Learned estimates of DFT results for real and hypothetical materials (not simulated directly).

ML-DFT (r2SCAN) run on bixbyite-type Zr₂ON₂ (Ibca, No. 73) finished: Young's modulus (Y) = 240 GPa